Rough figures, taken from calculations and perturbed at random.

When a complex of substitutional Ti on the Hf site and an O vacancy in baddeleyite-type hafnium(IV) oxide is treated with approximate r2SCAN meta-GGA, the (+/0) CTL above the VBM is 3.60 eV.
Going by approximate HSE06 hybrid DFT, the (0/2−) CTL above the VBM for a complex of substitutional Al on the Hf site and a Cu interstitial defect in m-hafnium(IV) oxide should be 5.82 eV.
Density functional theory with approximate HSE06 hybrid DFT puts the (3+/2+) CTL above the VBM for As on Si's site next to Cl on C's site in 4H-SiC (P63mc) at 0.87 eV.
The table lists the approximate r2SCAN meta-GGA (0/−) CTL above the VBM for a complex of substitutional Zn on the Ga site and a Ga vacancy in wurtzite gallium mononitride (remark: Zn_Ga–v_Ga(0) can rearrange into a lower defect; the host may rearrange around Zn_Ga–v_Ga(0); Zn_Ga–v_Ga can rearrange into a lower defect) as about 0.41 eV.
For a complex of substitutional P on the Si site and a Si-on-N antisite defect in β-trisilicon tetranitride (P6_3/m) (remark: P_Si–Si_N(+2) can rearrange into a lower defect; the host may rearrange around P_Si–Si_N(+2); P_Si–Si_N(0) can rearrange into a lower defect; P_Si–Si_N can rearrange into a lower defect), approximate HSE06 hybrid DFT gives the (2+/0) CTL above the VBM as about 1.76 eV.
At the approximate PBE0 level, the (+/0) CTL above the VBM for a complex of substitutional Hf on the Al site and substitutional Zn on the Al site in wurtzite aluminium nitride is 0.78 eV.
We report the approximate r2SCAN meta-GGA (0/−) CTL above the VBM for an O vacancy in quartz-type germanium(IV) oxide (remark: at or just beyond a band edge in HSE06) as 4.7 eV.
